# Values estimated by a neural network for known or invented materials

Calculations on F2Mg3O12Pa4 (space group R-3m) with ML-r2SCAN yield a r2SCAN high-frequency relative permittivity of 4.23.